To the reader: each result here is what a machine-learned model estimates the named functional would give, not a calculation or measurement. Some random noise has been added.

For the Rh(111)-on-Si-ended X1 oxyorthosilicate-structured La2SiO5(010) interface carrying 12.9 atoms/nm² of fluorine (remark: not checked against measurements), the relaxed work of adhesion expected from estimated r²SCAN is 1.0 J/m2.
This section concerns the Au(001)/MnP-structured NiSi(011) junction incorporating chromium at an areal density of 11.1 nm^-2 (remark: this method has passed no lab check, and failed one on pairs that react), whose impurity-modified work of separation in estimated r2SCAN+rVV10 is 3.0 J/m2.
For the interface between Pb(111) and Al-ended 211 MAX-structured Ti2AlC(0001) containing an amount of silicon equivalent to 0.43 ML (remark: not checked against measurements), the estimated r²SCAN relaxed work of separation (impurity left on the energetically preferred surface) is 0.85 J/m2.
For calcium hexaboride-structured LaB6(111) covered first with a sheet density of 6.7e14 chlorine atoms per cm² and then with K(110) (remark: this method has passed no lab check, and failed one on pairs that react), estimated r2SCAN+rVV10 gives the relaxed work of separation as 0.9 J/m2.
With exchange and correlation described by estimated r²SCAN, the relaxed film-substrate work of separation for the Ni(111)-on-rutile-structured IrO2(110) interface carrying 11.3 atoms of sulfur per square nanometre (remark: not checked against measurements) is about 0.9 J/m2.
The value we adopt for the estimated r2SCAN+rVV10 work of separation of the Mg(0001)/B-ended aluminium diboride-structured VB2(0001) interface with boron at 0.50 monolayer coverage (remark: this method has passed no lab check, and failed one on pairs that react) is 2.0 J/m2.
The estimated r2SCAN+rVV10 prediction for the relaxed interfacial work of separation of Re(0001)/rock salt-structured TiC(110) with aluminum at 9.1 atoms per nm² between film and substrate (remark: this method has passed no lab check, and failed one on pairs that react) is 3.7 J/m2.
When the W(110)/rhombohedral perovskite-structured LaAlO3(10-14) interface with 0.83 ML of hydrogen (remark: not checked against measurements) is treated with estimated r²SCAN, the relaxed work of separation (impurity left on the energetically preferred surface) is 0.3 J/m2.
The entry for a layer of Al(001) on a substrate of Ga2O3(010) (β-gallia type) with 1.1e15 atoms/cm² of boron sandwiched between them (remark: not checked against measurements) records the estimated r²SCAN work of adhesion (energy per area to part the interface into relaxed surfaces, leaving the impurity where the energy is lower) as 1.7 J/m2.
[estimated r2SCAN+rVV10] The relaxed work of separation for Cu(001) on calcite-structured MgCO3(10-14) with fluorine at a coverage of 0.38 ML where the two meet (remark: this method failed a lab check: a work of adhesion's change between two substrates) is about 0.9 J/m2.
[estimated r²SCAN] The relaxed work of separation (cost per unit area of detaching the film, with the impurity on the more favourable face) for an overlayer of Rh(111) on Pt-ended delafossite-structured PtCoO2(0001) with zirconium at an areal density of 4.2 nm^-2 at the buried interface (remark: not checked against measurements) is 3.9 J/m2.
According to estimated r²SCAN, the relaxed separation work for a layer of Pd(001) on a substrate of Si3N4(0001) (β-silicon nitride type) with 4.0 atoms of titanium per square nanometre sandwiched between them (remark: not checked against measurements) equals 2.1 J/m2.
Method: estimated r²SCAN; property: relaxed work of separation (cost per unit area of detaching the film, with the impurity on the more favourable face); structure: CuAu(101) on tugarinovite-structured MoO2(-101) with an amount of titanium equivalent to 0.56 ML between them (remark: not checked against measurements); value: 1.6 J/m2.
The impurity-modified work of separation for the RuAl(110)/α-MoB-structured WB(112) interface with 5.2e14 nitrogen atoms per square centimetre (remark: not checked against measurements), according to estimated r²SCAN, is about 3.24 J/m2.
